Surrogate-model predictions

monoclinic HfO2, interstitial chromium paired with a chromium atom at an interstitial site by ML-predicted HSE06 (remark: shallow levels aren't counted) => transition level for -1/-2 relative to the VBM 5.19 eV